Estimated by a model fitted to DFT

Hf0.5Zr0.5O2 in hafnia's polar orthorhombic form, with Hf and Zr in alternate (001) planes, P on O's site next to Zn on Zr's site by surrogate HSE06 => binding energy of the complex formed via P_O(+7) + Zn_Zr(-1) → P_O–Zn_Zr(+6) 3.35 eV